The following values are all machine-learning estimates of the named functional's results, rather than calculations or measurements. Some random noise has been added.

For reference, the ML-estimated HSE06 pair binding energy (> 0 is attractive) for neutral pair from neutral constituents for a complex of a sodium interstitial and boron replacing germanium in zinc-blende GeSi (an ordered alloy) is 1.3 eV.
Applied to interstitial Ag next to interstitial S in diamond-cubic Ge (Fd-3m), ML-estimated HSE06 gives the association energy (positive means attraction) for neutral pair from neutral constituents as 0.97 eV.
The ML-estimated HSE06 number for the binding energy of the complex (> 0 is attractive) for neutral pair from neutral constituents of the tin-sodium pair (Sn_{Ge}–Na_{Ge}) in germanium (Ge) is 0.64 eV.
ML-estimated HSE06 puts the trapping energy (energy released when the neutral cluster binds one more neutral interstitial) for an extra sodium atom between lattice sites bound to the vacancy-centred Zn2V cluster in Si at 3.2 eV.
This section concerns interstitial vanadium next to interstitial W in zinc-blende SiGe (F-43m, an ordered alloy), whose binding energy Eb for neutral defects (positive = bound) in ML-estimated HSE06 is 0.5 eV.
For a vacancy with two Te and one Zn on neighbouring lattice sites in Si (elemental silicon) (remark: all defects neutral), we find the ML-estimated HSE06 overall binding energy to be 7.90 eV.
Evaluating the E$_{b}$ (positive if bound) for neutral defects for a Mn–Cd defect pair (Mn$_{\mathrm{i}}$–Cd$_{\mathrm{Ge}}$) in Ge with ML-estimated HSE06 gives 1.68 eV.
Using ML-estimated HSE06, we find that the association energy (positive if bound) for neutral defects for substitutional F on the Si site adjacent to substitutional N on the Si site in zinc-blende SiGe (F-43m, ordered alloy phase) is 1.0 eV.
The value we adopt for the ML-estimated HSE06 binding energy Eb (neutral pair from neutral constituents, energy released on pairing) of the chlorine–palladium complex (Cl_i–Pd_i) in diamond cubic silicon is about 0.7 eV.
With exchange and correlation described by ML-estimated HSE06, the complex binding energy (neutral pair from neutral constituents, positive means attraction) for Sc on Si's site next to interstitial Cu in diamond cubic Si (Fd-3m) is 3.3 eV.
